ML-r²SCAN with hybrid band edges predicts that the amorphous Hf₀.₇Al₀.₃O₁.₈₅/InAs insulator-semiconductor interface (remark: a learned potential made the glass; this method failed a lab check) has an electron barrier of 3.55 eV.
ML-r²SCAN with hybrid band edges gives the amorphous Sc₀.₇Ga₀.₃O₁.₅/Ge insulator-semiconductor interface (remark: a learned potential made the glass; this method failed a lab check) an electron barrier of 2.25 eV.
ML-r²SCAN with hybrid band edges predicts that the amorphous Tm₀.₆Nb₀.₄O₁.₉/GaN insulator-semiconductor interface (remark: a learned potential made the glass; this method failed a lab check; 4f levels left out) has an electron barrier of 1.14 eV.
ML-r²SCAN with hybrid band edges predicts that the amorphous TiₓZr₁₋ₓO₂ (x = 0.6)/Ga₂AsP insulator-semiconductor interface (remark: a learned potential made the glass; this method failed a lab check) has an electron barrier of 0.41 eV.
ML-r²SCAN with hybrid band edges predicts that the amorphous Nb₀.₇P₀.₃O₂.₅/4H-SiC insulator-semiconductor interface (remark: a learned potential made the glass; this method failed a lab check) has an electron barrier of 0.39 eV.
ML-r²SCAN with hybrid band edges gives the amorphous Ga₀.₆B₀.₄O₁.₅/GaN insulator-semiconductor interface (remark: a learned potential made the glass; this method failed a lab check) an electron barrier of 1.63 eV.
ML-r²SCAN with hybrid band edges predicts that the amorphous Al₀.₈Ba₀.₂O₀.₈₅N₀.₃₇/Ge insulator-semiconductor interface (remark: a learned potential made the glass; this method failed a lab check) has an electron barrier of 2.22 eV.
ML-r²SCAN with hybrid band edges gives the amorphous Be₀.₅La₀.₅O₁.₀₇N₀.₁₂/4H-SiC insulator-semiconductor interface (remark: a learned potential made the glass; this method failed a lab check) an electron barrier of 0.54 eV.